Estimates, from a fitted model

Columns: ML-estimated Debye θ [K]; ML-estimated energy of formation [eV/at.]; ML-estimated coefficient of linear thermal expansion [ppm/K]; ML-estimated thermal conductivity [W/(m K)]
NiAlNb4 380, -0.25, 8.3, 12
BaCaPF 300, -2.40, 18.4, 1.9
Ta0.25Hf0.75 150, -0.05, 6.9, 15
SmSbS 260, -1.64, 13.8, 12
Y3Co3.76Al0.24 270, -0.24, 12.9, 2.5
VCd 310, 0.12, 12.1, 30
YAuAs2 230, -0.82, 14.5, 15
Au3Sn2Pr2 190, -0.77, 15.3, 12
RhNaNb2 260, -0.09, 11.7, 26
Fe2SbRh 280, -0.20, 11.9, 19
Mn0.98Fe0.02RuAs 330, -0.34, 11.3, 7.8
Ga2Sr3P4 310, -1.00, 12.1, 2.2
NbBi 230, -0.08, 9.9, 4.8
Sn1.03Te0.9Ge0.1 180, -0.27, 18.0, 0.9
Bi2Te3PtS2 150, -0.30, 15.8, 1.2
Ir6Ga6LuCa2 240, -0.65, 9.3, 11